Estimates, from a fitted model

# ML-estimated band gap [electronvolts]; ML-estimated Debye temperature [K]; ML-estimated enthalpy of formation from the elements [eV/atom]; ML-estimated shear modulus μ [GPa]; ML-estimated average volume per atom [Å³]
Ca3GaN3 = 1.8, 472, -0.9, 51, 16.2
FeHo2Se4 = 1.2, 222, -1.6, 25.4, 25
Ge2LiNa5S7 = 3.2, 275, -1.1, 13.0, 22
caesium selenide (Cs2Se) = 3.3, 114, -1.3, 5.8, 44
CeO6VW = 1.6, 402, -2.9, 59, 12.6
Zn0.05Ga0.99Sb0.95Te0.01 = 0.73, 266, -0.21, 32.3, 28
Ge0.34Sn0.66Sb2Te4 = 0.36, 171, -0.19, 18.5, 31
AsIrSe4 = 1.1, 209, -0.32, 24.4, 22
CsSbAs1.2P0.8O8 = 3.9, 329, -1.9, 30.2, 15.6
cubic Co2.41V0.288Al0.072O4 [Fd-3m] = 1.3, 554, -1.5, 73, 9.5
CdSe0.87S0.13 [P63mc] = 1.8, 186, -0.73, 16.1, 28
Cl3Er3O6Te = 3.8, 302, -2.9, 37.0, 16.5
La0.1CuBi1.9O4 = 1.7, 258, -1.3, 29.0, 14.9
CeNa8O6 = 3.3, 460, -2.0, 34.9, 14.2
Hf1.9Ti0.1O9P2 = 4.8, 470, -3.2, 58, 13.7
Ag3SBr0.7I0.3 [Pm-3m] = 1.0, 141, -0.23, 10.9, 23
Br3H5KO12Tm = 5.0, 269, -0.9, 14.2, 13.2
ZrFe2Si = 0.44, 547, -0.52, 117, 13.1
As2CsTa = 0.8, 142, -0.47, 11.9, 34
Br6GeRb2Sn = 2.1, 136, -1.3, 6.9, 36
Al0.1283Dy0.0068Co0.365In0.5P = 0.76, 352, -0.39, 48.3, 18.1
Ba2MoS4 = 0.9, 232, -1.7, 20.8, 26
Ag0.8Li0.2BeSb = 0.70, 263, -0.08, 30.3, 18.2
CdAg2ZrSe4 = 1.5, 162, -0.72, 13.7, 25
Sm0.6Gd0.4Bi2IO4 = 2.0, 248, -2.0, 34.5, 18.6
Br2Mn6O12Se3 = 3.4, 325, -1.6, 26.6, 15.2
CaS4Sb2 = 1.7, 226, -0.9, 16.8, 25
RbCu0.6Ag0.4ZrSe3 = 1.0, 195, -1.2, 20.0, 26
SmEuCu0.94Ag0.06S3 = 1.8, 266, -1.9, 32.0, 22
C4IrN4 = 4.5, 245, 0.33, 12.6, 17.4
Lu0.81Eu0.19VO4 = 3.6, 396, -3.1, 51, 13.2
H6C8S1.8O0.2 = 2.1, 233, 0.09, 3.94, 11.6